Estimates for ideal, clean interfaces

formula	functional	remark	work of separation (WoS) [J m-2]
P-4m2 AlInP2(001) [zincblende (100)] on P-3m1 CaZn2As2(10-11)	ML-estimated r2SCAN+rVV10	-	1.08
Cr<sub>3</sub>C<sub>2</sub>(001) [Pnma] on NdOCl(001) [P4/nmm]	ML-estimated r2SCAN+rVV10	this method failed a lab check: work of separation	0.85
LiPd(10-11) [P-6m2] on Al(100) [Fm-3m]	ML-estimated r2SCAN+rVV10	-	2.76
P63/mmc Zr(10-10) on Fm-3m PbF2(111)	ML-estimated r2SCAN+rVV10	this method failed a lab check: work of separation	2.46